Surrogate-model predictions

[ML-predicted r2SCAN] ZnSe (F-43m), Ga migration by the interstitial mechanism, zinc-blende, charge -1: hopping barrier for long-range diffusion = 0.84 eV